{"formula": "lead aluminate", "sg": "#38", "case": "Al_Pb + Pb_Al antisite pair, charge: 0", "xc": "ML-r2SCAN", "formation energy of a close antisite pair [eV]": 3.87}
{"formula": "Bi2Sb2MoRh", "sg": "#5", "case": "Mo_Bi + Bi_Mo antisite pair, charge: 0", "xc": "ML-r2SCAN+rVV10", "formation energy of a close antisite pair [eV]": 3.19}
{"formula": "MnTcO5", "sg": "#82", "case": "Mn_Tc + Tc_Mn antisite pair, charge: 0", "xc": "ML-r2SCAN", "formation energy of a close antisite pair [eV]": 2.07}
{"formula": "NiIrGe", "sg": "#62", "case": "Ni_Ir + Ir_Ni antisite pair, charge: 0", "xc": "ML-r2SCAN", "formation energy of a close antisite pair [eV]": 0.09}